Machine-learning estimates for materials that may not exist (not simulated directly).

Calculations on the Nb(100)/Mg2Si(110) interface with ML-r²SCAN+rVV10 (remark: this method failed a lab check) yield a work of separation of 2.53 J/m².
With ML-r²SCAN+rVV10 with HSE06 band edges, we obtain for In at an interstitial site in FeMoSe4 [Cmm2, #35] (in the growth that favours it most) (remark: further charges may be stable) a formation energy with the Fermi level at midgap of 2.41 eV.
Calculations on I4/mcm Ba3TiS5(001) on I-42m Cu2HgGeS4(001) with ML-r²SCAN+rVV10 (remark: this method failed a lab check) yield a work of separation of 0.74 J/m².
Calculations on the (100) surface of TaW2Mo8 [C2/m] with ML-RPBE yield a ΔE_N (RPBE) of -1.78 eV.
Calculations on amorphous As83La17 oxide with ML-r²SCAN+rVV10 (remark: a learned potential made the glass) yield a volumetric mass density of 4.55 g/cc.
Calculations on the BaSnO3(110)/LaFeO3(100) heterointerface with ML-r²SCAN+rVV10 with HSE06 band edges yield a hole barrier from the film into the substrate of -1.00 eV.
Calculations on ZnGa2TeO6 [C2/c, #15] with ML-r²SCAN yield a shear modulus G of 43.5 GPa.
With ML-HSE06 with spin–orbit coupling, we obtain for the InAs0.875Sb0.125–InP0.625Sb0.375 heterointerface on a (001) InP substrate (remark: this method failed a lab check) an electron barrier from the first layer into the second layer of 0.45 eV.
With ML-r²SCAN, we obtain for I in Ag at 600 K a ΔG_seg at grain boundaries of -0.63 eV.
With ML-r²SCAN+rVV10, we obtain for the LiTl(100)/Cu2CdSiTe4(001) interface (remark: this method failed a lab check) a work of separation of 1.06 J/m².
Calculations on the Ti5MoN6(10-1) surface [C2/m, #12] with ML-r²SCAN yield a surface energy per unit area of 1.38 J/m².
Calculations on a-SiBLiOx (Si:B:Li = 62:24:14) with ML-r²SCAN+rVV10 (remark: a learned potential made the glass) yield a tensile modulus of 55 GPa.